Compound  Symmetry  Method  Estimated bandgap energy [eV]
Cs5RbPtTe2  Amm2  ML-HSE06  2.40
CuSrBa2O6  C2/m, #12  ML-HSE06  1.19
C6H2Br2ClF  P21/c  ML-HSE06  4.32
AlWP3O12  R-3, #148  ML-DD-r²SCANH with spin-orbit coupling  5.54
Zr3ThO8  P1, #1  ML-GW (G₀W₀@r²SCAN)  6.03
Pb3Li4O8  R-3m, #166  ML-DD-r²SCANH with spin-orbit coupling  3.17
TaHfYO6  R3, #146  ML-HSE06  5.99
Ag16Sr8Ga8TeSe31  P1  ML-HSEsol  1.07
PdMnTe4  P2/m, #10  ML-HSE06  0.00
TiCa2NaO5Br  P2_1, #4  ML-HSE06  4.87
Mn3Na5Sb2O10  P1, #1  ML-HSE06  2.17
GdSbO2F6  P-1, #2  ML-HSE06  5.20
Bi2Cs4O5  Fdd2, #43  ML-GW (G₀W₀@r²SCAN)  4.47
RbKF3  P-1, #2  ML-HSE06  3.69
GaKSbF8  R-3, #148  an ML model of an optimally tuned hybrid with spin-orbit coupling  5.39
NaAsS  I4/mmm, #139  ML-HSE06  1.28